CuCdCa3NaF12 (#163) was studied in ML-HSE06 hybrid DFT, where its estimated VBM–CBM gap equals 3.9 eV.
Within ML-r2SCAN meta-GGA, TaN (#141) is found to have an electron-phonon resistivity at 300 K of 18 micro-ohm cm.
Li6Be3Ag2HgF16 (P63mc) (at 300 K) was studied in ML-r2SCAN meta-GGA, where its k_L (no isotope scattering) equals 1.2 W/m-K.
CrIn2YS6 (#4) was studied in ML-optB86b-vdW, where its estimated VBM–CBM gap equals 1.0 eV.
Within ML-r2SCAN+rVV10, a SrHCl (001) (P4/nmm)/ZnSb2O6 (100) (P4_2/mnm) stack (remark: this method failed a lab check) is found to have a work of separation of 0.4 J/m2.
Within ML-r2SCAN meta-GGA, Ta2Te4O13 (#2) (remark: without LO-TO splitting) is found to have a highest Γ-point phonon frequency of 924 cm⁻¹.
Within ML-r2SCAN meta-GGA, PtSr(101) surface (#62) is found to have an E_vac − E_F of 2.4 eV.
Within ML-r2SCAN+rVV10, amorphous (Ga2O3)0.444(La2O3)0.265(ZrO2)0.188(TeO2)0.103 (remark: a learned potential made the glass) is found to have a modulus of elasticity in tension of 89 GPa.
Sn vacancy diffusion in Sn5Si3 (#140) (path: the easiest) was studied in ML-r2SCAN on a learned potential's paths, where its migration energy ΔE_m equals 0.3 eV.
Within ML-r2SCAN meta-GGA, AlZr6N8 (Fm-3m) is found to have an electron-phonon resistivity at 300 K of 27 micro-ohm cm.
Within ML-r2SCAN with HSE06 band edges, a F(i) center in MnMgBa2SbF5 (#2) (remark: further charges may be stable) is found to have a charge-state transition level (+/0) referenced to the VBM of 0.2 eV.
Within ML-r2SCAN meta-GGA, a neutral Va(La) center in Y3La3As2S2N2 (#160) (at the La-rich extreme) is found to have a formation enthalpy of 2.6 eV.